Surrogate-model predictions

At the ML-estimated HSE06 level, interstitial Hf diffusion in LiTaO3 (space group R3c) (rhombohedral, charge +4) shows a rate-limiting migration barrier of 2.45 eV.
According to ML-HSE06, P on Si's site next to Zr on Si's site in beta-Si3N4 has an association energy for P_Si(+1) + Zr_Si(0) → P_Si–Zr_Si(+1) of 0.28 eV.
According to surrogate HSE06, an extra F atom between lattice sites in the first coordination shell of La on the Ga sublattice in β-Ga2O3 (space group C2/m) has a pair binding energy for a Fermi level at the host's own trapped hole's level of 0.54 eV.
At the ML-HSE06 level, Hf on Be's site next to interstitial N in wurtzite BeO shows a binding energy (attraction positive) for Hf_Be(+2) + N_i(+2) → Hf_Be–N_i(+4) of -2.52 eV.
At the ML-predicted HSE06 level, W on the Hf sublattice adjacent to Li occupying one Hf site in m-HfO2 shows a charge-conserving binding energy for Li_Hf(0) + W_Hf(+2) → Li_Hf–W_Hf(+2) of 0.36 eV.
According to estimated r2SCAN, diffusing C interstitials in charge state +2 in SiO2 (space group P3221) (α-quartz) has a hopping barrier for long-range diffusion of 1.62 eV.
At the surrogate r2SCAN level, interstitial Co atoms with charge +3 in rutile GeO2 shows a diffusion barrier of 2.13 eV.
At the ML-predicted HSE06 level, one Sn atom in place of a host Al atom and Mg at a site normally held by Al side by side in wurtzite AlN shows a fixed-charge binding energy for Mg_Al(0) + Sn_Al(+1) → Mg_Al–Sn_Al(+1) of 0.11 eV.
At the ML-r2SCAN level, sodium migration by the interstitial mechanism in GaP (space group F-43m) (zinc-blende, charge +1) shows a long-range migration barrier of 1.06 eV.
At the surrogate HSE06 level, B on Si's site next to Ca on Si's site in zircon, ZrSiO4 (remark: shallow levels aren't counted) shows a +1/0 level below the conduction band minimum of 5.61 eV.
According to ML-predicted HSE06, the nearest-neighbour configuration of Y substituting for C and Te occupying one C site in 4H-SiC has a pair binding energy at total charge +1 of 1.11 eV.
At the surrogate HSE06 level, a complex of Ag substituting for W and interstitial C in bulk 2H-WS2 (remark: shallow levels aren't counted) shows a 0/-1 ionization level above the VBM of 0.53 eV.
According to ML-predicted HSE06, the Pd-on-Si substitution paired with the Sn-on-Si substitution at nearest-neighbour distance in diamond cubic Si (space group Fd-3m) has a binding energy for all-neutral constituents of 0.24 eV.
At the ML-predicted HSE06 level, F substituting for O next to an interstitial Co atom in HfZrO4 (space group Pc) (an ordered alloy) shows a complex binding energy with E_F at the conduction band's bottom of 0.79 eV.
At the ML-estimated r2SCAN level, Br migration by the interstitial mechanism in Cu2O (space group Pn-3m) (cuprite, charge +1) shows a migration barrier of 0.38 eV.
At the ML-estimated r2SCAN level, Ag on Si moving with a neighbouring V_Si in TiSi2 (space group Fddd) (C54) shows a diffusion barrier of 1.43 eV.
According to ML-predicted HSE06, C on As's site next to Sb on B's site in cubic BAs has a binding energy (positive if they attract) (C_As(-1) + Sb_B(0) → C_As–Sb_B(-1)) of 1.04 eV.
At the ML-r2SCAN level, Cr(C) diffusing via V(C) in the 0 charge state in C (diamond-cubic) shows a diffusion barrier of 7.66 eV.
According to ML-HSE06, interstitial potassium diffusion in Ge (space group Fd-3m) (diamond-cubic, charge +1) has a kinetic barrier to long-range diffusion of 1.38 eV.
At the estimated HSE06 level, Ni at an interstitial site and an extra Ni atom between lattice sites side by side in zinc-blende GaAs shows a neutral binding energy of 0.26 eV.
According to surrogate HSE06, Ag on Ce's site next to interstitial Fe in fluorite CeO2 (remark: shallow levels aren't counted) has a transition level below conduction band (+1/0) of 2.03 eV.
According to ML-HSE06, the first-neighbour pair formed by P on the Ga sublattice and the F interstitial in zinc-blende GaSb (space group F-43m) has a pair binding energy (P_Ga(+2) + F_i(-1) → P_Ga–F_i(+1)) of 0.67 eV.
According to surrogate r2SCAN, interstitially diffusing Si with charge +2 in AlAs (zinc-blende) has a migration barrier of 1.06 eV.
According to ML-HSE06, the Cu_Al-Cu_i pair in α-Al2O3 has a binding energy (Fermi level at the conduction band's bottom) of 0.19 eV.